{"formula": "tetragonal Nd2SnO2", "sg": "I4/mmm", "xc": "ML-DFT (r2SCAN)", "ΔEf with SOC [eV/atom]": -2.70}